At the ML-r2SCAN with hybrid band edges level, amorphous Ta0.9Er0.1O2.4 on GaN (remark: a learned potential made the glass; this method failed a lab check; 4f levels left out) shows a conduction band offset (barrier for electrons) of 1.34 eV. At the ML-r2SCAN with hybrid band edges level, a-P₀.₉B₀.₁O₂.₄/Si (remark: a learned potential made the glass; this method failed a lab check) shows a conduction band offset (barrier for electrons) of 3.96 eV. According to ML-r2SCAN with hybrid band edges, a-Al₀.₅Ta₀.₅O₁.₄₅N₀.₃₆/single-layer MoTe₂ (remark: a learned potential made the glass; this method failed a lab check) has a conduction band offset (barrier for electrons) of 0.66 eV. At the ML-r2SCAN with hybrid band edges level, a-Ta₀.₇Dy₀.₃O₂.₂/AlGaAs₂ (remark: a learned potential made the glass; this method failed a lab check; 4f levels left out) shows a conduction band offset (barrier for electrons) of 0.68 eV.